Learned estimates of DFT results (not calculations):

[ML-DFT-r2SCAN] Ir2P/GaSb(100) Schottky contact: γ_int = 0.7 J m⁻²
[ML-DFT-r2SCAN] Fe3Si/GaAs(110) Schottky contact: γ_int = 2.1 J m⁻²
[ML-DFT-r2SCAN] Au2Bi/Si(111) Schottky contact: γ_int = 0.3 J m⁻²
[ML-DFT-r2SCAN] ZrBi/AlGaN2(0001) Schottky contact: γ_int = 0.6 J m⁻²
[ML-DFT-r2SCAN] Ni2Si on c-BN(110): γ_int = 4.0 J m⁻²
[ML-DFT-r2SCAN] NbRh on 3C-SiC(001): γ_int = 1.3 J m⁻²
[ML-DFT-r2SCAN] SrVO3/AlGaAs2(001) Schottky contact: γ_int = -1.6 J m⁻²
[ML-DFT-r2SCAN] GdSi2/Ge(100) Schottky contact: γ_int = -0.2 J m⁻²
[ML-DFT-r2SCAN] InBi/InGaP2(110) Schottky contact: γ_int = 0.5 J m⁻²
[ML-DFT-r2SCAN] LaSi2/ZnO(000-1) Schottky contact: γ_int = -4.0 J m⁻²
[ML-DFT-r2SCAN] IrSi/AlGaSb2(001) Schottky contact: γ_int = 0.9 J m⁻²
[ML-DFT-r2SCAN] ZrCu5/ZnS(110) Schottky contact: γ_int = 0.3 J m⁻²